Approximate values: calculated results with some random noise added.

Next is a Si atom occupying an Al lattice site neighboring an O self-interstitial (Si_Al–O_i) in alpha-aluminum(III) oxide, where approximate HSE puts the E_bind (neutral pair from neutral constituents, positive = bound) at 3.55 eV.
Approximate r²SCAN predicts the grain boundary segregation free energy for the Pt impurity in Ag at T = 450 K to be about -0.02 eV.
Approximate HSE | interstitial O in monoclinic HfO2 (P21/c) | (2+/+) charge transition level above the VBM | 0.51 eV
Approximate r²SCAN | the Ge/Si(111) heterojunction with Be on an interfacial Ge or Si site (1.95×10¹⁴ per cm²) | partitioning energy (bulk Ge minus bulk Si) | about -1.4 eV
Checked the approximate r²SCAN solute segregation energy at the strongest trapping site for the Sc impurity in Ir at T = 750 K and got about -0.6 eV.
The approximate HSE maximum saddle-point energy of jumps in which the solute moves for diffusion of B-site Sn via B vacancies in zinc-blende boron monoarsenide (-2 charge state) (remark: The r2SCAN search in 216 sites also met a path whose top is at only about 3.6 eV) is 1.28 eV.
The approximate r²SCAN+rVV10 number for the ideal work of separation of Ni(111) on an InGaO3(0001) substrate (remark: this method failed a lab check: work of separation) is about 0.95 J m-2.
If approximate HSE is used for N on O's site next to N on O's site in rhombohedral LaAlO3 (R-3c), the resulting (0/2-) charge transition level above the VBM is about 2.8 eV.
Method: approximate r²SCAN+rVV10 with HSE06 band edges; property: valence band offset Ev(Mo0.75W0.25Se2) − Ev(HfSSe); structure: the HfSSe/Mo0.75W0.25Se2 vdW heterojunction (remark: this method failed a lab check: barrier for holes); value: about 0.79 eV.
For diffusion of Ag-site Re via Ag vacancies in metallic silver (remark: The lowest form has the vacancy as far from the guest as the definition allows, so they may repel, and be kept together only by the definition), the diffusion activation energy expected from approximate r²SCAN is about 1.46 eV.
Approximate HSE E_bind (neutral pair from neutral constituents, positive = bound) for P on S's site next to a vacancy of Mo in 2H-MoS2 (P63/mmc) (remark: P_S–v_Mo(0) can rearrange into a lower defect; P_S–v_Mo can rearrange into a lower defect): 2.27 eV.
We report the approximate r²SCAN metastable (+/0) charge transition level above the VBM for N on As's site next to a vacancy of As in zinc-blende GaAs (F-43m) (remark: N_As–v_As can rearrange into a lower defect) as about 0.76 eV.
The entry for Ge on Si's site next to Sn on Si's site in alpha-quartz SiO2 (P3221) records the approximate r²SCAN E_bind (Ge_Si[0] + Sn_Si[0] → (Ge_Si–Sn_Si)[0], positive = bound) as about 0.0 eV.
